Estimates, from a fitted model

For each compound: ML-estimated Debye θ [K]; ML-estimated formation enthalpy [eV/atom]
Dy3Co2.74Si1.26 (dysprosium cobalt silicide): 287 -0.52
intermetallic GdAl6: 404 -0.28
CeMn2Al2: 334 -0.37
CoB6Mn3: 782 -0.38
Ce9Ta5O5 [P4/n]: 206 -1.52
NdMnNiO4 (neodymium manganese nickel oxide): 436 -2.46
SrCu2SnS0.1Se3.9: 218 -0.82
Na10Cd6Sb3 (sodium cadmium antimonide): 218 -0.36
MnTaILuZr: 216 -0.47
CaInGe (calcium indium germanide): 238 -0.51
BaPNi2.64Ir0.36: 246 -0.63
L12 DyAl3: 416 -0.45
intermetallic Pb1.96Bi0.04Pd: 152 -0.26
intermetallic CrSn: 316 0.00
CsSb3: 120 -0.27
YO5Co: 382 -1.84